Surrogate-model predictions

We ran estimated r2SCAN+rVV10 on a film of FeB-type ZrGe (010) on rhombohedral Ag3AsSe3 (11-20) (remark: this method failed a lab check: work of separation) and found that its work of separation is 1.62 J/m².